| compound | space group | method | remark | result |
|---|---|---|---|---|
| CoAl(110)/calcite-structured MgCO3(10−14) interface | - | ML-r2SCAN+rVV10 | this method failed a lab check | adhesion work (no more than twice the surface energy of the metal) 0.50 J/m2 |
| Al2WO6 | Imma | ML-r2SCAN | - | r2SCAN band gap before spin-orbit correction 2.40 eV |
| Tl4FeGe2S7 | #5 | ML-r2SCAN and PBEsol+U | - | maximum g_33 over all directions 99 mV m/N |
| Sr8LuGaO2 | #38 | ML-r2SCAN | - | ħω_p (max) 1.87 eV |